Estimated by a model fitted to DFT

P4/mmm MnIr(112) on C2/m In2Ge2O7(110) by estimated r2SCAN+rVV10 (remark: this method failed a lab check: work of separation) => interface separation energy 1.96 J/m2
I4/mmm La2O2Te(103) on Fm-3m NaI(110) by estimated r2SCAN+rVV10 => interface separation energy 0.42 J/m2